| Formula | Space group | Case | Method | Remark | Result |
|---|---|---|---|---|---|
| Al3 Cu1 Hf3 Ir1 Ni1 | P6̄, no. 174 | - | ML-r2SCAN | - | spin polarisation at Fermi level 6 % |
| Ir1 O1 | Pm3̄m, no. 221 | - | ML-r2SCAN | - | sunlight absorbed by an opaque piece 38.7 % |
| C2H5Cd2N5O8Ti2 | P-1 | - | ML-r2SCAN+rVV10 | - | hole density of states mass 7.7 m_e |
| non-crystalline Ti₅Se₅₈Te₃₇ | - | - | ML-r2SCAN+rVV10 | a learned potential made the glass | mean coordination 2.3 |
| Cu4 K1 Mo1 Rb3 S16 W3 | P1̄, no. 2 | - | ML-HSE06 | - | electronic polarisability 71 Å³ per formula unit |
| Al1 In5 S4 Se4 | F4̄3m, no. 216 | - | ML-r2SCAN | - | sunlight absorbed by an opaque piece 71.6 % |
| NiAl2TeO6 | C2/m | at 300 K | ML-r2SCAN | - | lattice thermal conductivity in 100 nm grains 6.5 W/(m K) |
| Al2 Bi1 F1 O4 | P3₂, no. 145 | - | ML-r2SCAN | - | size of hydrostatic d 5.73 pC/N |
| Nb12 Si1 Zr3 | Pmmm, no. 47 | - | ML-r2SCAN | - | interband ε2 (0.5 eV) 154 |
| Fe5 Mn1 Pt1 Rh1 | P4mm, no. 99 | - | ML-r2SCAN | - | net magnetic moment 2.340 μB/atom |
| Ag1 Au7 Pd4 Pt28 Sc35 Y5 | C2, no. 5 | - | ML-r2SCAN | - | universal anisotropy index 0.39 |
| Hf1 Pr1 Pt1 | P4/nmm, no. 129 | - | ML-r2SCAN | - | elastic constant (C44) 25.3 GPa |
| Ca1 Cl6 Mg2 | P3̄1m, no. 162 | - | ML-r2SCAN+rVV10 shifted to the HSE06 gap | - | onset of direct absorption at 1 per μm 7.10 eV |
| cubic CaO(100)/orthorhombic PtSi(100) interface | - | - | ML-r2SCAN+rVV10 | - | shortest distance across 1.72 Å |
| Bi2 In1 Pt9 | P4/mmm, no. 123 | - | ML-r2SCAN | - | rms Fermi velocity 3.14 ×10⁵ m/s |
| C12 Li14 N10 O1 | P1̄, no. 2 | - | ML-r2SCAN + spin-orbit coupling | - | valence spin splitting coefficient α 0.0000 eV Å |
| Bi1 Ca2 O6 V1 | P1̄, no. 2 | (010) face | ML-r2SCAN | - | predicted gap at face 2.97 eV |
| R32 Ni3Se2(10-11) on F-43m ScNiSb(110) | - | - | ML-r2SCAN+rVV10 | - | interface dipole 0.59 eV |
| Sc2Be(SrO3)2 | C2/m | at 300 K | ML-r2SCAN | - | median free path (heat carriers) 14.9 nm |
| Pd2 Sr1 Ti5 | Pbam, no. 55 | - | ML-r2SCAN | - | resistivity times mean free path along worst axis 45.1 ×10⁻¹⁶ Ω m² |
| CaSnTeO6 | P312 | - | ML-r2SCAN | - | largest longitudinal d 1.4 pC/N |
| Ca2Mg24Ga7Fe3 | Pmm2 | - | ML-r2SCAN | - | states at the Fermi level 0.364 per eV per atom |
| Ca3 Ga4 Ni4 | I4̄3m, no. 217 | (110) face | ML-r2SCAN | - | tensile surface stress averaged over directions 0.80 N/m |
| Sr6Ca4AsP3N2 | C2/m | - | ML-r2SCAN+rVV10 and r2SCAN | - | electron polaron mass 0.49 m_e |